ML-DFT-r2SCAN gives crystalline SnIr on amorphous Al2O3 (remark: a learned potential made the glass; this method failed a lab check) an effective work function of 4.53 eV.
ML-DFT-r2SCAN predicts that the V3Au–Al2O3 interface (remark: a learned potential made the glass; this method failed a lab check) has an effective work function of 4.15 eV.
ML-DFT-r2SCAN predicts that the crystalline Ag3Ti–SiO2 interface (remark: a learned potential made the glass; this method failed a lab check) has an effective work function of 4.01 eV.
ML-DFT-r2SCAN predicts that crystalline Ti3Nb on amorphous HfSiO4 with 7 O/nm² between them (remark: a learned potential made the glass; this method failed a lab check) has an effective work function of 4.13 eV.
ML-DFT-r2SCAN predicts that the Pd3Nb–ZrO2 interface (remark: a learned potential made the glass; this method failed a lab check) has an effective work function of 4.42 eV.
ML-DFT-r2SCAN gives the NiZn–SiO2 interface (remark: a learned potential made the glass; this method failed a lab check) an effective work function of 3.93 eV.
ML-DFT-r2SCAN predicts that Pt3La on amorphous SiO2 (remark: a learned potential made the glass; this method failed a lab check) has an effective work function of 3.74 eV.
ML-DFT-r2SCAN predicts that Bi3Zr on amorphous ZrO2 (remark: a learned potential made the glass; this method failed a lab check) has an effective work function of 3.93 eV.